Machine-learning estimates, not calculations

CaAg(111) (Cmcm)/Co(10-10) (P63/mmc) / ML-estimated r2SCAN+rVV10 / W_sep 2.46 J/m2
MgIn2S4(100) (Fd-3m)/BiOF(001) (P4/nmm) / ML-estimated r2SCAN+rVV10 / W_sep 0.37 J/m2
CdZnTe2(100) (P-4m2) [zincblende (110)]/CaBr2(110) (Pnnm) / ML-estimated r2SCAN+rVV10 / W_sep 0.25 J/m2
TiW(111) (Fd-3m) [bcc (111)]/InGaZnO4(11-20) (R3m) / ML-estimated r2SCAN+rVV10 (remark: this method failed a lab check: work of separation) / W_sep 3.84 J/m2
BeSe(110) (F-43m)/In4Te3(010) (Pnnm) / ML-estimated r2SCAN+rVV10 / W_sep 0.18 J/m2
Sb(0001) (R-3m)/PtSe2(0001) (P-3m1) / ML-estimated r2SCAN+rVV10 / W_sep 0.35 J/m2
Mg(10-10) (P63/mmc)/LaMg2(100) (Fd-3m) / ML-estimated r2SCAN+rVV10 / W_sep 1.5 J/m2
AlF3(11-20) (R-3c)/P2O5(100) (Pnma) / ML-estimated r2SCAN+rVV10 / W_sep 0.65 J/m2
Al4CO4(110) (Cmc21)/CdF2(111) (Fm-3m) / ML-estimated r2SCAN+rVV10 / W_sep 1.4 J/m2
P6/mmm ThNi2(0001) on Pm-3m NdHg(111) / ML-estimated r2SCAN+rVV10 / W_sep 3.01 J/m2
Zn(0001) in contact with ZnWO4(010) / ML-estimated r2SCAN+rVV10 (remark: this method failed a lab check: a work of adhesion's change between two substrates) / W_sep 0.42 J/m2
C2/m Ni3Sn4(001) on P4/nmm PaAs2(001) / ML-estimated r2SCAN+rVV10 / W_sep 1.46 J/m2
Co2Al9(001) (P21/c)/Dy2O2Te(101) (I4/mmm) / ML-estimated r2SCAN+rVV10 (remark: this method failed a lab check: work of separation) / W_sep 1.48 J/m2
Ia-3 AgSbF6(100) on Pn-3m SiC2N4(100) / ML-estimated r2SCAN+rVV10 / W_sep 0.82 J/m2
Pm-3m TiRe(100) on P42/mnm MnO2(100) / ML-estimated r2SCAN+rVV10 (remark: this method failed a lab check: work of separation) / W_sep 4.42 J/m2
SrNbO3(010) (Pnma)/SrTiO3(110) (Pm-3m) / ML-estimated r2SCAN+rVV10 (remark: this method failed a lab check: work of separation) / W_sep 1.7 J/m2
TiAl3(001) (I4/mmm)/SrZnF4(101) (I41/a) / ML-estimated r2SCAN+rVV10 (remark: this method failed a lab check: work of separation) / W_sep 1.54 J/m2
P-42m AgIn5Se8(001) on C2/c Ba2ZnO3(001) / ML-estimated r2SCAN+rVV10 / W_sep 0.7 J/m2
P-3m1 Ta2C(10-10) on I41md NbP(001) / ML-estimated r2SCAN+rVV10 / W_sep 5.18 J/m2
YH2(111) (Fm-3m)/ThRh3(111) (Pm-3m) / ML-estimated r2SCAN+rVV10 / W_sep 2.49 J/m2
RbDyO2(0001) (R-3m)/La2O3(0001) (P-3m1) / ML-estimated r2SCAN+rVV10 / W_sep 0.23 J/m2
TiTc(111) (Pm-3m)/K2Se3(110) (Cmc21) / ML-estimated r2SCAN+rVV10 (remark: this method failed a lab check: work of separation) / W_sep 3.08 J/m2
Cu2ZnSnS4(001) (I-4)/Ba4As2O(001) (I4/mmm) / ML-estimated r2SCAN+rVV10 / W_sep 2.11 J/m2
Pnma Pt3Ge2(001) on P63/mmc LiO(10-10) / ML-estimated r2SCAN+rVV10 (remark: this method failed a lab check: work of separation) / W_sep 1.07 J/m2